Approximate values from a learned model.

ML-r2SCAN+rVV10 run on Si-terminated 312 MAX-type titanium silicon carbide (0001)/molybdenum(110) interface (remark: this method failed a lab check) finished: ideal work of separation (W_sep) = 4.89 J/m²
ML-r2SCAN+rVV10 run on orthorhombic perovskite-type sodium tantalate (001)/yttrium(0001) interface (remark: this method failed a lab check) finished: ideal work of separation (W_sep) = 2.35 J/m²
ML-r2SCAN+rVV10 run on α-MoB-type tungsten monoboride (112)/Cu₃Au(111) interface (remark: this method failed a lab check) finished: ideal work of separation (W_sep) = 3.17 J/m²
ML-r2SCAN+rVV10 run on Ag(111) on Ta-ended Ta2AlC(0001) (211 MAX structure) (remark: this method failed a lab check) finished: ideal work of separation (W_sep) = 3.34 J/m²
ML-r2SCAN+rVV10 run on ruthenium diboride-type ruthenium diboride (110)/rhenium(0001) interface (remark: this method failed a lab check) finished: ideal work of separation (W_sep) = 4.86 J/m²
ML-r2SCAN+rVV10 run on Ga(010) on LiF(110) (rock salt structure) (remark: this method failed a lab check) finished: ideal work of separation (W_sep) = 0.35 J/m²
ML-r2SCAN+rVV10 run on cubic perovskite-type SrVO₃(110)/palladium(001) interface (remark: this method failed a lab check) finished: ideal work of separation (W_sep) = 1.34 J/m²
ML-r2SCAN+rVV10 run on Sr-terminated orthorhombic perovskite-type strontium stannate (010)/CuAu(101) interface (remark: this method failed a lab check) finished: ideal work of separation (W_sep) = 0.82 J/m²
ML-r2SCAN+rVV10 run on Rh(111) on NaCl(110) (rock salt structure) (remark: this method failed a lab check) finished: ideal work of separation (W_sep) = 0.67 J/m²
ML-r2SCAN+rVV10 run on Ir(111) on YTaO4(−111) (M′-fergusonite structure) (remark: this method failed a lab check) finished: ideal work of separation (W_sep) = 1.18 J/m²
ML-r2SCAN+rVV10 run on Pt(111) on TaN-ended Ta2N(11−21) (ε-Fe2N structure) (remark: this method failed a lab check) finished: ideal work of separation (W_sep) = 5.05 J/m²
ML-r2SCAN+rVV10 run on anti-CdI2-type tantalum hemicarbide (0001)/platinum(111) interface (remark: this method failed a lab check) finished: ideal work of separation (W_sep) = 6.13 J/m²
ML-r2SCAN+rVV10 run on lithium niobate-type lithium tantalate (11−20)/ruthenium aluminide (110) interface (remark: this method failed a lab check) finished: ideal work of separation (W_sep) = 1.64 J/m²
ML-r2SCAN+rVV10 run on Pt-terminated delafossite-type PtCoO₂(0001)/thallium(0001) interface (remark: this method failed a lab check) finished: ideal work of separation (W_sep) = 3.26 J/m²
ML-r2SCAN+rVV10 run on Al-terminated 211 MAX-type Nb₂AlC(0001)/potassium(110) interface (remark: this method failed a lab check) finished: ideal work of separation (W_sep) = 0.91 J/m²
ML-r2SCAN+rVV10 run on pseudobrookite-type tantalum(V) nitride (011)/hafnium(0001) interface (remark: this method failed a lab check) finished: ideal work of separation (W_sep) = 3.31 J/m²
ML-r2SCAN+rVV10 run on zircon-type yttrium phosphate (100)/niobium(110) interface (remark: this method failed a lab check) finished: ideal work of separation (W_sep) = 1.08 J/m²
ML-r2SCAN+rVV10 run on Zr-terminated aluminium diboride-type zirconium diboride (0001)/CuZn(110) interface (remark: this method failed a lab check) finished: ideal work of separation (W_sep) = 3.87 J/m²
ML-r2SCAN+rVV10 run on M′-fergusonite-type yttrium tantalate (010)/CuZn(110) interface (remark: this method failed a lab check) finished: ideal work of separation (W_sep) = 0.53 J/m²
ML-r2SCAN+rVV10 run on rock salt-type potassium chloride (110)/rhodium(111) interface (remark: this method failed a lab check) finished: ideal work of separation (W_sep) = 0.58 J/m²
ML-r2SCAN+rVV10 run on CuAl2-type dinickel boride (101)/ruthenium aluminide (110) interface (remark: this method failed a lab check) finished: ideal work of separation (W_sep) = 4.39 J/m²
ML-r2SCAN+rVV10 run on CuAl2-type ditantalum boride (101)/lithium(110) interface (remark: this method failed a lab check) finished: ideal work of separation (W_sep) = 2.33 J/m²
ML-r2SCAN+rVV10 run on molybdenum disilicide-type molybdenum disilicide (001)/silver(111) interface (remark: this method failed a lab check) finished: ideal work of separation (W_sep) = 2.24 J/m²
ML-r2SCAN+rVV10 run on Os(0001) on NbO(110) (niobium monoxide structure) (remark: this method failed a lab check) finished: ideal work of separation (W_sep) = 3.89 J/m²
ML-r2SCAN+rVV10 run on X1 oxyorthosilicate-type lanthanum oxyorthosilicate (100)/thallium(0001) interface (remark: this method failed a lab check) finished: ideal work of separation (W_sep) = 0.61 J/m²
ML-r2SCAN+rVV10 run on scheelite-type lead tungstate (101)/iridium(111) interface (remark: this method failed a lab check) finished: ideal work of separation (W_sep) = 0.74 J/m²
ML-r2SCAN+rVV10 run on Mg-terminated cubic perovskite-type potassium magnesium fluoride (001)/molybdenum(110) interface (remark: this method failed a lab check) finished: ideal work of separation (W_sep) = 0.60 J/m²
ML-r2SCAN+rVV10 run on rock salt-type scandium nitride (001)/osmium(0001) interface (remark: this method failed a lab check) finished: ideal work of separation (W_sep) = 2.07 J/m²
ML-r2SCAN+rVV10 run on Au(001) on Sn-ended Ti2SnC(0001) (211 MAX structure) (remark: this method failed a lab check) finished: ideal work of separation (W_sep) = 2.19 J/m²
ML-r2SCAN+rVV10 run on V-terminated cubic perovskite-type SrVO₃(001)/nickel monoaluminide (110) interface (remark: this method failed a lab check) finished: ideal work of separation (W_sep) = 1.62 J/m²
ML-r2SCAN+rVV10 run on ζ-Fe2N-type dimolybdenum carbide (101)/gallium(010) interface (remark: this method failed a lab check) finished: ideal work of separation (W_sep) = 2.98 J/m²
ML-r2SCAN+rVV10 run on Ru-terminated caesium chloride-type ruthenium monosilicide (111)/copper(001) interface (remark: this method failed a lab check) finished: ideal work of separation (W_sep) = 3.16 J/m²